Machine-learning estimates, not calculations

formula & symmetry & system & theory & migration barrier [eV] \\
\hline
bixbyite indium(III) oxide & - & migration of the C interstitial, +4 charge state & ML-estimated r2SCAN & 1.74 \\
InP & F-43m & Ru migration by the interstitial mechanism, zinc-blende, charge +1 & ML-r2SCAN & 0.84 \\
ZrSiO4 & I41/amd & Sb migration by the interstitial mechanism, zircon-type, charge +3 & estimated r2SCAN & 0.99 \\
rutile germania & - & migration of the N interstitial, +3 charge state & surrogate HSE06 & 1.52 \\
ZrO2 & P42/nmc & W migration by the interstitial mechanism, tetragonal, charge +2 & estimated r2SCAN & 2.07 \\
anatase titania & - & migration of the W interstitial, +2 charge state & ML-estimated r2SCAN & 1.86 \\
Y3Al5O12 & Ia-3d & vanadium migration by the interstitial mechanism, garnet, charge +3 & ML-estimated r2SCAN & 1.14 \\
ZnTe & F-43m & Ta migration by the interstitial mechanism, zinc-blende, charge +3 & ML-estimated HSE06 & 1.31 \\